an ML model of a dielectric-dependent hybrid + spin-orbit coupling gives the PbTiO3/KNbO3 heterojunction on a (001) SrZrO3 substrate (remark: this method failed a lab check) a conduction band lineup (KNbO3 measured from PbTiO3) of -0.3 eV. ML-r²SCAN+rVV10 predicts that the Mg(10-10)–SnS monolayer interface has an unrelaxed work of adhesion of 0.7 J/m^2.